These calculated values have been blurred a little, so none is exact.

For K0.5Ag0.5NbO3/La0.5Y0.5ScO3 on K0.5Ag0.5NbO3(001) (remark: this method failed a lab check: barrier for electrons), the approximate dielectric-dependent hybrid + spin-orbit coupling conduction band step from K0.5Ag0.5NbO3 to La0.5Y0.5ScO3 is about 3.19 eV.
Approximate HSE06 + spin-orbit coupling predicts the conduction band step from Al0.1875Ga0.8125Sb to InAs0.875Sb0.125 for the Al0.1875Ga0.8125Sb/InAs0.875Sb0.125 interface, (001) orientation, at the in-plane lattice constant of Al0.125Ga0.875Sb to be -1.0 eV.
In approximate HSE06 + spin-orbit coupling, the conduction band step from In0.8125Ga0.1875P to In0.4375Al0.5625As associated with the In0.8125Ga0.1875P/In0.4375Al0.5625As interface, (001) orientation, at the in-plane lattice constant of InP is about 0.32 eV.
We consider InAs/In0.1875Al0.8125P0.25Sb0.75 on InAs(001), for which the approximate HSE06 + spin-orbit coupling conduction band step from InAs to In0.1875Al0.8125P0.25Sb0.75 is about 0.90 eV.
For reference, the approximate HSE06 + spin-orbit coupling conduction band step from AlAs0.375P0.625 to AlP for the AlAs0.375P0.625/AlP interface, (001) orientation, at the in-plane lattice constant of AlAs0.375P0.625 is about -0.13 eV.
For the In0.1875Al0.8125As0.1875Sb0.8125/InAs interface, (001) orientation, at the in-plane lattice constant of GaSb, the conduction band step from In0.1875Al0.8125As0.1875Sb0.8125 to InAs at the approximate HSE06 + spin-orbit coupling level of theory is about -1.3 eV.
The approximate HSE06 + spin-orbit coupling prediction for the conduction band step from Al0.5625Ga0.4375Sb to AlSb of the Al0.5625Ga0.4375Sb/AlSb interface, (110) orientation, at the in-plane lattice constant of GaSb is -0.1 eV.
The approximate dielectric-dependent hybrid + spin-orbit coupling conduction band step from KNbO3 to Sr0.5Pb0.5HfO3 for the KNbO3/Sr0.5Pb0.5HfO3 interface, (001) orientation, at the in-plane lattice constant of KTaO3 (remark: this method failed a lab check: barrier for electrons) is 1.7 eV.
For the conduction band step from In0.25Al0.0625Ga0.6875Sb to GaAs0.1875Sb0.8125 of the In0.25Al0.0625Ga0.6875Sb/GaAs0.1875Sb0.8125 interface, (001) orientation, at the in-plane lattice constant of GaSb, approximate HSE06 + spin-orbit coupling yields about -0.2 eV.
If you need the conduction band step from La0.5Y0.5LuO3 to Sr0.5Pb0.5ZrO3 for the La0.5Y0.5LuO3/Sr0.5Pb0.5ZrO3 interface, (001) orientation, at the in-plane lattice constant of Ba0.5Pb0.5ZrO3 (remark: this method failed a lab check: barrier for electrons), approximate dielectric-dependent hybrid + spin-orbit coupling gives -1.47 eV.
With the approximate dielectric-dependent hybrid + spin-orbit coupling functional, the conduction band step from BiGaO3 to Ba0.5Sr0.5TiO3 for the BiGaO3/Ba0.5Sr0.5TiO3 interface, (001) orientation, at the in-plane lattice constant of SrTiO3 (remark: this method failed a lab check: barrier for electrons) works out to about -0.54 eV.
